La8SnMg4As3 (R-3m) | ML-r²SCAN+rVV10 | interband part of Im ε(ω) at a photon energy of 1 eV 23
V5BSb3 (P63/mcm) | ML-DFT (r2SCAN) | interband part of Im ε(ω) at a photon energy of 5 eV 13